These calculated values have been blurred a little, so none is exact.

For zirconium hopping between interstitial positions in boron monoarsenide (F4̄3m, zinc-blende, q=0), approximate r2SCAN gives the 3D migration barrier as about 2.6 eV.
Our approximate HSE06 estimate of the barrier to migration along the (0 0 1) plane for arsenic hopping between interstitial positions in lanthanum sesquioxide (P3̄m1, hexagonal, q=+3) (remark: The lowest form's or the saddle's largest moves, in the smaller cell and then in HSE06, add up to over 0.8 Å, so HSE06's value is less sure) is 2.00 eV.
The predicted 3D migration barrier for zinc hopping between interstitial positions in lanthanum aluminium oxide (R3̄c, rhombohedral, q=+2), using approximate r2SCAN, is 0.9 eV.
In the case of boron hopping between interstitial positions in elemental rhodium, the 3D migration barrier from approximate r2SCAN is 2.5 eV.
For Vac(Si)-mediated O(Si) diffusion in carborundum (F4̄3m, 3C, q=-2, unpaired electrons: 2) (remark: If the spin changes on the way, to 0 unpaired electrons, the barrier in r2SCAN could be as low as 6.79 eV; If the spin changes on the way, to 0 unpaired electrons, the barrier in HSE06 could be as low as 6.85 eV; In r2SCAN, in the smaller cell, this record's own spin lies at only 7.41 eV at the highest saddle of the path with 0 unpaired electrons), the approximate r2SCAN 3D migration barrier is about 8.32 eV.
System: B migration by the interstitial mechanism in ZrSiO4 (I41/amd, zircon-type, charge +3); functional: approximate r2SCAN; migration energy along [0 0 1]: 0.76 eV.
What does approximate r2SCAN give for the 3D migration barrier of palladium hopping between interstitial positions in elemental silicon (q=0)? 0.08 eV.
Approximate HSE06 puts the barrier to migration along the (0 0 1) plane for Vac(Si)-mediated Bi(Si) diffusion in carborundum (P6₃mc, 4H, q=+1, unpaired electrons: 2) at 7.5 eV.
As for vanadium hopping between interstitial positions in germanium(IV) oxide (P3₁21, α-quartz, q=+2, unpaired electrons: 3), the migration energy along [0 0 1] with approximate HSE06 comes out at about 0.56 eV.
For reference, the approximate r2SCAN 3D migration barrier for silicon hopping between interstitial positions in lithium metatantalate (R3c, rhombohedral, q=+4) is 2.74 eV.
The short answer is that the approximate r2SCAN 3D migration barrier for vanadium migration by the vacancy mechanism in Ta (Im-3m, bcc, on Ta's site, paired with a vacancy of Ta) is 0.9 eV.
For Vac(In)-mediated Hf(In) diffusion in indium monophosphide (q=-2), approximate r2SCAN gives the 3D migration barrier as about 1.9 eV.
Based on approximate HSE06, the migration energy along [0 1 0] for calcium hopping between interstitial positions in indium gallium zinc oxide (P2/m, ordered crystalline, q=+2) is estimated at about 1.41 eV.
Method: approximate r2SCAN; property: barrier to migration along the (0 0 1) plane; structure: Au migration by the interstitial mechanism in YOF (R-3m, rhombohedral, charge -1) (remark: In r2SCAN a form with the displaced host atom further from the guest, or the host further rearranged, lies up to 0.4 eV below the lowest compact form); value: about 0.9 eV.
The approximate HSE06 data give the migration energy along [1 0 0] for magnesium hopping between interstitial positions in ordered Hf₀.₅Zr₀.₅O₂ (Pc, ordered ferroelectric, q=+2) as about 2.8 eV.
This section concerns Al migration by the interstitial mechanism in Si2N2O (Cmc21, orthorhombic, charge +3), whose migration energy along [0 0 1] in approximate r2SCAN is 0.79 eV.
For chromium hopping between interstitial positions in calcium difluoride (Fm3̄m, fluorite-type, q=+3, unpaired electrons: 3), the 3D migration barrier expected from approximate r2SCAN is about 2.53 eV.
For the 3D migration barrier for Fe migration by the vacancy mechanism in GaSb (F-43m, zinc-blende, on Ga's site, paired with a vacancy of Ga, charge -3, unpaired electrons: 5), the approximate r2SCAN value is about 1.7 eV.
